These calculated values have been blurred a little, so none is exact

- wurtzite AlN, Ge_Al-Hf_Al pair: approximate HSE06 pair binding energy for a Fermi level at the conduction band's bottom 1.65 eV
- silicon, As_Si-N_Si pair: approximate HSE06 complex binding energy for total charge 0 1.65 eV
- wurtzite ZnO, lithium replacing a zinc atom paired with tin at a zinc site: approximate HSE06 (remark: Li_Zn probably holds its hole too weakly here) equilibrium binding energy at mid-gap 1.27 eV
- monoclinic HfO2, nearest-neighbour pair of one H atom in an interstitial position and substitutional Zr on the Hf site: approximate HSE06 binding energy (positive if they attract) (Zr_Hf(0) + H_i(+1) → Zr_Hf–H_i(+1)) -0.04 eV